Estimated by a model fitted to DFT

{"compound": "Cmcm HfGe2(010) on P-43m Cu3TaSe4(100)", "method": "ML-r2SCAN+rVV10", "remark": "this method failed a lab check: work of separation", "work of separation [J/m²]": 0.86}
{"compound": "Fm-3m ScSe(100) on Fddd Sc2S3(001)", "method": "ML-r2SCAN+rVV10", "remark": "this method failed a lab check: work of separation", "work of separation [J/m²]": 0.77}
{"compound": "Pnma SrH2(100) on R3m InSe(0001)", "method": "ML-r2SCAN+rVV10", "work of separation [J/m²]": 0.37}
{"compound": "Pm-3m Pd3Sn(100) on Pm-3m ThRh3(100)", "method": "ML-r2SCAN+rVV10", "work of separation [J/m²]": 4.43}